Estimates for ideal, clean interfaces

Q: What does estimated r²SCAN+rVV10 give for a monoclinic NbSb2(20-1)/TiO2(100) [P4_2/mnm] stack (remark: this method failed a lab check: work of separation)?
A: The work of separation is 0.49 J/m².

Q: What does estimated r²SCAN+rVV10 give for a cubic Ti2C(100)/B2 YAg(110) stack?
A: The work of separation is 2.46 J/m².

Task: estimate the estimated r²SCAN+rVV10 result for a NaCl-type ThGe(100)/trigonal SrZn2As2(0001) stack (remark: this method failed a lab check: work of separation).
Answer: work of separation 1.23 J/m²

Task: estimate the estimated r²SCAN+rVV10 result for a monoclinic NbAs2(001)/orthorhombic CrB(111) stack.
Answer: work of separation 3.41 J/m²

Q: What does estimated r²SCAN+rVV10 give for a hexagonal Nb3Se4(11-20)/tetragonal TaAs(001) stack?
A: The work of separation is 2.06 J/m².

Q: What does estimated r²SCAN+rVV10 give for a rhombohedral CaSnF6(01-12)/α-BiTaO4(010) stack?
A: The work of separation is 0.2 J/m².

Q: What does estimated r²SCAN+rVV10 give for R-3m RbHoSe2(10-14) on P-3m1 MgBr2(0001)?
A: The work of separation is 0.2 J/m².

Q: What does estimated r²SCAN+rVV10 give for Pm-3n V3Ge(110) on R-3m NaInS2(10-14) (remark: this method failed a lab check: work of separation)?
A: The work of separation is 2.28 J/m².

Q: What does estimated r²SCAN+rVV10 give for a tetragonal TeO2(110)/rhombohedral RbLuS2(0001) stack?
A: The work of separation is 0.96 J/m².

Task: estimate the estimated r²SCAN+rVV10 result for a tetragonal V3B2(100)/cubic Li3Sb(100) stack (remark: this method failed a lab check: work of separation).
Answer: work of separation 2.25 J/m²

Q: What does estimated r²SCAN+rVV10 give for a hexagonal Mo2GaC(10-12)/hcp Os(10-10) stack?
A: The work of separation is 4.29 J/m².

Task: estimate the estimated r²SCAN+rVV10 result for an orthorhombic Ca3SiO(001)/cubic SiGe(110) stack.
Answer: work of separation 1.69 J/m²